Estimates, from a fitted model

For each compound: ML-estimated static dielectric constant; ML-estimated elastic modulus [GPa]; ML-estimated thermal conductivity [W/(cm K)]
P₀.₉₉Se₀.₀₁: 11.4 46.4 0.157
Al0.84In0.16N: 9.9 273 0.154
NiS₁.₇Se₀.₃: 12.6 132 0.0400
KTa2AlO7: 28.5 174 0.0211
sodium titanium copper telluride Na₂TiCuTe₄ (Fm3̄m, cubic): 16.0 25.4 0.0077
Au₂Ge₂O₇: 6.1 58 0.081
Ca₂TiSi₂O₈: 20.0 109 0.0242
sodium rubidium molybdenum oxide Na₃RbMoO₅: 7.8 53 0.0147
cobalt ytterbium chromium oxide Co₂YbCrO₆: 13.6 121 0.0321
CeO₁₁Ta₂Yb₃: 23.2 202 0.0272
ScBr3: 7.3 25.9 0.0170
sodium titanium oxide Na₂TiO₃ (C2/m, monoclinic): 12.0 111 0.0293
La0.05Al0.95N: 11.3 281 0.149
strontium calcium niobium oxide Sr₃CaNb₂O₉: 32.8 177 0.0212
barium calcium niobium oxide Ba₃Ca₂Nb₄O₁₅: 52 164 0.0120
FeZnON: 14.5 131 0.126
terbium chromium sulfide TbCrS₃: 19.9 124 0.0196
ordered Ba₀.₅Ca₀.₅TiO₃: 594 216 0.0334
CdTeWO₆ (P2₁2₁2, orthorhombic): 16.4 81 0.0154
NbS2F: 26.5 61 0.0342
P4Fe2O13: 8.0 106 0.052
calcium molybdenum tungsten oxide CaMo₀.₀₁W₀.₉₉O₄: 10.5 94 0.0332
magnesium copper oxide Mg₀.₆₄Cu₂.₃₆O₄: 12.3 136 0.076
cerium samarium oxide Ce₀.₆₈Sm₀.₃₂O₁.₈₅ (Fm3̄m, cubic): 24.0 204 0.056
Bi2AsSe2: 85 52 0.0070
ytterbium yttrium indium oxide YbYIn₂O₆: 13.7 173 0.061
CuAs₂O₆: 10.2 179 0.094
yttrium tantalum tin oxide YTaSnO₆: 18.8 212 0.0456
La4Fe2Mn2WO15: 27.0 163 0.0203
erbium zirconium tantalum oxide ErZrTaO₆: 24.4 216 0.0263
lithium magnesium molybdenum oxide Li₂MgMoO₄: 12.7 196 0.053
Li2W2S6.25Se0.75: 10.5 35.7 0.0144